FeP2TeSe8 in P-1, No. 2 was studied in ML-r2SCAN+U and HSE06, where its electronic permittivity equals 9. Within ML-HSE06 + SOC, In0.5625Al0.1875Ga0.25As/InAlAs (In content 81.25%) grown on In0.625Al0.375Sb(001) (remark: this method failed a lab check) is found to have a hole barrier from the first layer into the second of 0.1 eV. Within ML-r2SCAN meta-GGA, Au2Sb3 in P63/mmc, No. 194 is found to have a plasma frequency of 6.2 eV. Within ML-r2SCAN meta-GGA, glassy Ba0.57W0.43O0.744N0.744 (remark: a learned potential made the glass) is found to have a static dielectric constant of 13. Within ML-r2SCAN+rVV10, the (100) surface of ZnCd2S3 in Cmc21 (from the bulk band edges) is found to have an ionization energy of 6.3 eV. Within ML-r2SCAN+rVV10, glassy 34.1B2O3-48.5SiO2-17.4Nb2O5 (mol%) (remark: a learned potential made the glass) is found to have a Young's modulus of 44 GPa. amorphous Al47Si38Fe15 oxynitride with 7% N was studied in ML-r2SCAN+rVV10 (remark: a learned potential made the glass), where its formation energy equals -2.8 eV/atom. amorphous Lu95Nb5 oxynitride with 48% N was studied in ML-r2SCAN+rVV10 (remark: a learned potential made the glass), where its density equals 9.4 g/cm³. Within ML-r2SCAN meta-GGA, the interface between Nb3Mo and amorphous SiO2 (remark: a learned potential made the glass; this method failed a lab check) is found to have an effective work function of 3.9 eV. IrMo in Cmcm, No. 63 was studied in ML-r2SCAN meta-GGA, where its mean linear thermal expansion at 300 K equals 6 ppm/K. Within ML-r2SCAN meta-GGA, Cu4Ni2Y3 in C2/m, No. 12 is found to have a plasma frequency of 4.2 eV. amorphous La50Al50 oxide was studied in ML-r2SCAN+rVV10 (remark: a learned potential made the glass), where its formation energy equals -3.5 eV/atom. Within ML-r2SCAN+rVV10, glassy 25.8In2O3-47.8GeO2-26.4WO3 (mol%) (remark: a learned potential made the glass) is found to have a density of 5.8 g/cm³. Within ML-r2SCAN with HSE06 band edges, LaSn3 on GaAs(110) (remark: this method failed a lab check) is found to have an electron barrier of 0.7 eV. the interface between crystalline Ta3AuN4 and amorphous Al2O3, with 4.5 interfacial O atoms per nm² was studied in ML-r2SCAN meta-GGA (remark: a learned potential made the glass), where its unrelaxed work of separation equals 3.6 J/m². Within ML-r2SCAN+rVV10, Fe(110) on top of Al-terminated Ti3AlC2(0001) (remark: this method failed a lab check) is found to have a work of separation of 3.9 J/m².